Predictions of a model fitted to DFT for known or invented materials (not first-principles results).

Calculations on As2 Au7 Bi8 Er6 (I-43d) (300 K) with ML-DFT (r2SCAN) yield a median velocity of the phonons responsible for heat conduction of 1.38 km/s.